Estimates for ideal, clean interfaces

R-3m PdCoO2(01-15) on Fm-3m MgS(100) | estimated r²SCAN+rVV10 (remark: this method failed a lab check: work of separation) | work of separation: 1.59 J/m²